Surrogate-model predictions

## zinc-blende BN, C_{N}–Si_{N} center
ML-HSE06 hybrid DFT results
complex binding energy for EF at midgap (positive = bound): -0.41 eV

## sapphire (Al₂O₃), Zn_{Al}–Niᵢ center
estimated HSE06 hybrid DFT results
complex binding energy for Zn_{Al}′ + Niᵢ•• → (Zn_{Al}-Niᵢ)• (positive = bound): 1.28 eV

## 4H-SiC in P63mc, Co on Si's site next to vanadium (V, which isn't a vacancy) on C's site
ML-predicted HSE06 hybrid DFT results
complex binding energy for Co_{Si}′′ + vanadium_{C}× → (Co_{Si}-vanadium_{C})′′ (positive = bound): 1.29 eV

## 2H-WS₂, S_{W}–Hᵢ center
estimated HSE06 hybrid DFT results
complex binding energy for S_{W}′ + Hᵢ• → (S_{W}-Hᵢ)× (positive = bound): 1.48 eV

## AlN, Ca_{Al}–Sn_{Al} center
surrogate HSE06 hybrid DFT results
complex binding energy for neutral pair from neutral constituents (positive = bound): 4.2 eV

## monoclinic ZrO₂, Ba_{Zr}–S_{O} center
ML-predicted HSE06 hybrid DFT results
complex binding energy for neutral pair from neutral constituents (positive = bound): 2.5 eV

## monoclinic Ga₂O₃, Hf_{Ga}–Fᵢ center
ML-estimated HSE06 hybrid DFT results
complex binding energy for Hf_{Ga}• + Fᵢ× → (Hf_{Ga}-Fᵢ)• (positive = bound): 0.42 eV

## zinc-blende SiGe in F-43m, Al on Si's site next to Cr on Si's site, an ordered alloy
surrogate HSE06 hybrid DFT results
complex binding energy for Al_{Si}′ + Cr_{Si}• → (Al_{Si}-Cr_{Si})× (positive = bound): 0.29 eV